Learned estimates of DFT results for real and hypothetical materials (not calculations).

crystal & space group & system & method & remark & result \\
\hline
Ca6SbAs2P & Fdd2 & - & ML-r2SCAN+rVV10 shifted to the HSE06 gap & - & long-wavelength refractive-index anisotropy 0.06 \\
SrRhPdAl$_2$ & Pmm2, no. 25 & - & ML-r²SCAN & - & reflectance at 450 nm 54 % \\
Ba$_2$Ra$_4$Po$_3$O$_3$ & P4/nmm, no. 129 & T/K = 300 & ML-r²SCAN & - & κ$_{ph}$ ∥ c 0.8 W/m-K \\
Ga$_3$AlAs$_4$ & P-43m, no. 215 & arsenic interstitial, at the allowed chemical potentials that minimize its formation energy & ML-r2SCAN with HSE06 band edges & further charges may be stable & charge-state -1 formation energy (E$_F$ at the VB maximum) 4.8 eV \\
BaPd$_6$Ga & P4/mmm, no. 123 & - & ML-r²SCAN & probably metallic, and in good metals electrons carry most of the heat & glass limit of κ$_{lat}$ 0.59 W/m-K \\
IrBr3 & C2/m & - & ML-r2SCAN+rVV10 & - & phonon band centre 147 cm^-1 \\
CrFeGeSbO$_7$ & P2$_1$/m, no. 11 & - & ML-r2SCAN+U & - & estimated derivative of the band gap with respect to ln V -1.6 eV \\
TmAcO$_3$ & Pnma, no. 62 & - & ML-r²SCAN & - & atomic volume 15 Å³/atom \\